ML-DFT (r2SCAN) gives Mg₃Ni₂Zn₂ (space group P6₃/mmc) a minimum unscreened plasma energy over polarizations of 4.54 eV.